Predictions of a model fitted to DFT

Formula & Space group & Case & Theory & Remark & Result \\
\hline
Ti solute in Ni at 550 K & - & - & ML-DFT (r2SCAN) & - & grain-boundary segregation free energy ΔG$_{seg}$ -0.41 eV \\
Rh4Ge & I4/m & - & ML-DFT (r2SCAN) & - & electrical resistivity at 300 K 42.4 μΩ cm \\
Cmcm TiSi2(010) on P42/mmc PtS(101) & - & - & ML-r²SCAN+rVV10 with HSE06 band edges & this method failed a lab check & n-type Schottky barrier height 0.76 eV \\
(001)-oriented Mo$_2$Cl surface & I4$_1$/amd & - & ML-DFT (r2SCAN) & - & CH$_3$ adsorption energy using the regularized-restored SCAN (r²SCAN) functional 1.11 eV \\
LiBa2ReN4 & P21/m & interstitial N & ML-hybrid DFT (HSE06) & further charges may be stable & (+1/0) CTL above the VBM 1.36 eV \\
ScPt$_3$(100)/La$_2$Pd$_2$O$_5$(110) & - & - & ML-r²SCAN+rVV10 with HSE06 band edges & this method failed a lab check & n-type Schottky barrier height 0.78 eV \\
(001)-oriented Ba$_8$Rh$_2$H surface & C2/m & - & ML-DFT-PBEsol & - & γ$_{surf}$ 0.25 J/m^2 \\
Cs$_2$PdBr$_3$F & Amm2 & - & ML-hybrid DFT (HSE06) & - & predicted energy band gap 2.90 eV \\
Ca$_4$Ta$_2$O$_9$ & P2$_1$/c & Mo$_{\mathrm{Ta}}$ defect & ML-hybrid DFT (HSE06) & further charges may be stable & (0/-1) CTL above the VBM 4.14 eV \\
P4/mmm Sr2Nb5O9(001) on P3221 SiO2(10-10), fit 2 & - & - & ML-r²SCAN+rVV10 & this method failed a lab check & work of separation 2.48 J/m^2 \\
Nd$_2$W$_2$O$_9$ & P2$_1$/c & - & ML-DFT (r2SCAN) & - & shear modulus G 55 GPa \\
junction between In$_{0.3125}$Ga$_{0.6875}$P and GaP (substrate: AlP(001)) & - & - & ML-HSE06 + spin-orbit coupling & this method failed a lab check & valence band offset of In$_{0.3125}$Ga$_{0.6875}$P with respect to GaP 0.12 eV \\
Sr$_2$AcSbO$_6$ & Fm$\bar{3}$m & - & ML-DFT (r2SCAN) & - & heat of formation -2.73 eV per atom \\
Ti6CuSn2 & P-62m & - & ML-DFT (r2SCAN) & - & heat of formation -0.26 eV per atom \\
t-ZrO$_2$(001)/Cu$_2$ZnSnS$_4$(001) interface & - & - & ML-r²SCAN+rVV10 with HSE06 band edges & - & valence band offset of ZrO$_2$ with respect to Cu$_2$ZnSnS$_4$ -3.56 eV \\
ordered Mg$_{0.8}$Hg$_{0.2}$Se & R3m & at 300 K & ML-r²SCAN+rVV10 & - & isotopically pure κ$_{ph}$ 3.7 W m-1 K-1 \\
a-Si$_{33}$La$_{4.1}$O$_{44.7}$N$_{18.3}$ & - & - & ML-DFT (r2SCAN) & a learned potential made the glass & ΔE$_f$ -2.38 eV per atom \\
amorphous silicon-sulfur (39 at.% Si and 61 at.% S) & - & - & ML-r²SCAN with HSE06's shift & a learned potential made the glass; this method failed a lab check & predicted Tauc-plot optical bandgap 3.12 eV \\
junction between In$_{0.5625}$Al$_{0.4375}$P and In$_{0.625}$Ga$_{0.375}$P (substrate: InP(001)) & - & - & ML-HSE06 + spin-orbit coupling & this method failed a lab check & conduction band offset of In$_{0.625}$Ga$_{0.375}$P with respect to In$_{0.5625}$Al$_{0.4375}$P -0.29 eV \\
a-Si$_{20.5}$Nb$_{7.2}$Ta$_{3.8}$O$_{68.5}$ & - & - & ML-r²SCAN+rVV10 & a learned potential made the glass & mass per unit volume 3.27 g/cm^3 \\
Nb3TeI7 & R3m & (11-20) surface, from the bulk band edges & ML-r²SCAN+rVV10 & - & ionisation energy 5.30 eV \\
junction between Zn$_{0.8125}$Mg$_{0.1875}$Se and In$_{0.375}$Ga$_{0.625}$As (substrate: GaAs(001)) & - & - & ML-HSE06 + spin-orbit coupling & this method failed a lab check & valence band offset of Zn$_{0.8125}$Mg$_{0.1875}$Se with respect to In$_{0.375}$Ga$_{0.625}$As -1.19 eV \\
BiSbTe3 & R3m & Pb on Bi's site, in the growth that favours it most & ML-r²SCAN+rVV10 with HSE06 band edges & further charges may be stable & formation energy ΔE$_f$ with the Fermi level at the center of the bandgap -0.11 eV \\
junction between Zn$_{0.4375}$Cd$_{0.5625}$Se and In$_{0.8125}$Al$_{0.1875}$As$_{0.9375}$P$_{0.0625}$ (substrate: GaAs(001)) & - & - & ML-HSE06 + spin-orbit coupling & this method failed a lab check & conduction band offset of In$_{0.8125}$Al$_{0.1875}$As$_{0.9375}$P$_{0.0625}$ with respect to Zn$_{0.4375}$Cd$_{0.5625}$Se 0.04 eV \\
amorphous Nb58Al30Ti12 oxide & - & - & ML-DFT (r2SCAN) & a learned potential made the glass & static dielectric constant 17.9 \\
(100)-oriented Ca$_3$MoPd$_3$ surface & Cmcm & - & ML-DFT (r2SCAN) & - & WF 3.03 eV \\
ordered Cs$_{1.2}$Rb$_{0.8}$MgCl$_4$ & P$\bar{3}$1m & - & ML-r²SCAN and r²SCAN+rVV10 & - & static dielectric constant 6.48 \\
Hf$_5$ZnWP$_2$ & Cmcm & - & ML-DFT (r2SCAN) & - & electrical resistivity at 300 K 45.7 μΩ cm \\
WCrPt$_6$ & P4/mmm & - & ML-DFT (r2SCAN) & - & predicted energy band gap 0.00 eV \\
amorphous bismuth-silicon-selenium (54 at.% Bi, 23 at.% Si and 23 at.% Se) & - & - & ML-r²SCAN+rVV10 & a learned potential made the glass & energy of formation -0.04 eV per atom \\
BaAc$_9$ON$_8$H & P$\bar{6}$ & - & ML-DFT (r2SCAN) & - & electrical resistivity at 300 K 71 μΩ cm \\
Mg$_3$Al$_{10}$ & Pa$\bar{3}$ & - & ML-DFT (r2SCAN) & - & average linear thermal expansion coefficient at 300 K 17.9 10⁻⁶/K \\